| Formula | Theory | Remark | Result |
|---|---|---|---|
| AgNbO3/AgTaO3 on NdScO3(001) | an ML model of a dielectric-dependent hybrid + SOC | this method failed a lab check | hole barrier from AgNbO3 into AgTaO3 0.2 eV |
| β-(Al0.625Ga0.375)2O3/β-Al0.25In0.25Ga1.5O3 heterojunction, pseudomorphic on β-Al1.5Ga0.5O3(−201) | an ML model of a dielectric-dependent hybrid + SOC | this method failed a lab check | hole barrier from β-Al1.25Ga0.75O3 into β-Al0.25In0.25Ga1.5O3 -0.5 eV |
| Ba0.5Sr0.5Zr0.5Hf0.5O3/AgNbO3 heterojunction, pseudomorphic on PrScO3(001) | an ML model of a dielectric-dependent hybrid + SOC | this method failed a lab check | hole barrier from Ba0.5Sr0.5Zr0.5Hf0.5O3 into AgNbO3 -1.2 eV |
| β-(Al0.375Ga0.625)2O3/β-Al0.5In0.25Ga1.25O3 heterojunction, pseudomorphic on β-Al1.25In0.25Ga0.5O3(001) | an ML model of a dielectric-dependent hybrid + SOC | this method failed a lab check | hole barrier from β-Al0.75Ga1.25O3 into β-Al0.5In0.25Ga1.25O3 -0.1 eV |
| β-Ga2O3/β-(Al0.75Ga0.25)2O3 heterojunction, pseudomorphic on β-Ga2O3(010) | an ML model of a dielectric-dependent hybrid + SOC | this method failed a lab check | hole barrier from β-Ga2O3 into β-Al1.5Ga0.5O3 0.1 eV |
| Ba0.5Pb0.5ZrO3/La0.5Bi0.5In0.5Y0.5O3 heterojunction, pseudomorphic on Ba0.5Pb0.5Hf0.5Ti0.5O3(001) | an ML model of a dielectric-dependent hybrid + SOC | this method failed a lab check | hole barrier from Ba0.5Pb0.5ZrO3 into La0.5Bi0.5In0.5Y0.5O3 -0.2 eV |
| BaGeO3/LaScO3 heterojunction, pseudomorphic on Sr0.5Pb0.5ZrO3(001) | an ML model of a dielectric-dependent hybrid + SOC | this method failed a lab check | hole barrier from BaGeO3 into LaScO3 0.2 eV |
| KNbO3/YSc0.5In0.5O3 heterojunction, pseudomorphic on NdScO3(001) | an ML model of a dielectric-dependent hybrid + SOC | this method failed a lab check | hole barrier from KNbO3 into YSc0.5In0.5O3 0.3 eV |
| La0.5Bi0.5Al0.25Sc0.75O3/Ba0.5Pb0.5HfO3 on NdScO3(001) | an ML model of a dielectric-dependent hybrid + SOC | this method failed a lab check | hole barrier from La0.5Bi0.5Al0.25Sc0.75O3 into Ba0.5Pb0.5HfO3 0.3 eV |
| LaLuO3/SrHf0.5Sn0.5O3 heterojunction, pseudomorphic on BaZr0.25Ti0.75O3(001) | an ML model of a dielectric-dependent hybrid + SOC | this method failed a lab check | hole barrier from LaLuO3 into SrHf0.5Sn0.5O3 1.1 eV |
| PbZr0.5Ti0.5O3/LaScO3 on Ba0.5Sr0.5Hf0.25Sn0.75O3(001) | an ML model of a dielectric-dependent hybrid + SOC | this method failed a lab check | hole barrier from PbZr0.5Ti0.5O3 into LaScO3 0.9 eV |
| SrSn0.25Ti0.75O3/BiScO3 heterojunction, pseudomorphic on KTaO3(001) | an ML model of a dielectric-dependent hybrid + SOC | this method failed a lab check | hole barrier from SrSn0.25Ti0.75O3 into BiScO3 -0.8 eV |